However they are worded, all statements below give machine-learned estimates of the named method's results, not calculations or measurements. Some random noise has been added.

Within the ML-predicted r²SCAN approximation, the interfacial segregation energy (energy at the preferred interface site, taking the semiconductor interior as zero) for interstitial Zn at an interface site in the dititanium nitride/silicon(001) stack (remark: an idealized interface) takes the value -2.17 eV.
Q: What is the ML-predicted HSE06 full dissociation energy (cost of separating the cluster into a vacancy and individual dopants, all neutral) for the vacancy-centred InSi2V cluster in germanium (Ge)? A: 0.9 eV.
Applied to N on a host lattice site at the interface between NbIr and silicon(001) (remark: an idealized interface), ML-predicted r²SCAN gives the best-site segregation energy as about -3.60 eV.
Modelling α-Ge containing a single Cr interstitial attached to a complex of one vacancy and two As on adjoining lattice sites with ML-predicted HSE06, one finds that the neutral-interstitial binding energy is 3.25 eV.
Our ML-predicted r²SCAN estimate of the energy of segregation (dopant at the optimal interface site minus dopant in the semiconductor) for an extra W atom between lattice sites at the interface of Si3Ge(001) with an overlayer of alumina (remark: an idealized interface; a learned potential made the glass) is 0.0 eV.
The ML-predicted r2SCAN+rVV10 data give the work of separation for an interface holding F at a coverage of 0.25 ML between indium(101) and Co2Si-type dinickel silicide (210) (remark: this method has passed no lab check, and failed one on pairs that react) as 1.6 J/m2.
System: an interface holding 2/3 ML of Al between tin(100) and C49-type hafnium disilicide (111) (remark: not checked against measurements); functional: ML-predicted r²SCAN; work of separation after relaxation: 0.9 J/m2.
For the relaxed work of separation (impurity left on the energetically preferred surface) for an overlayer of cobalt(0001) on Al-terminated γ-LiAlO2-type lithium aluminate (101) with Ti at an areal density of 4.8 nm^-2 at the buried interface (remark: not checked against measurements), the ML-predicted r²SCAN value is about 2.3 J/m2.
The complex binding energy (sum of the two neutral formation energies minus that of the neutral pair) for an extra W atom on the monolayer directly beside Ca at a site normally held by Mo in monolayer molybdenum disulfide, according to ML-predicted HSE06, is 1.8 eV.
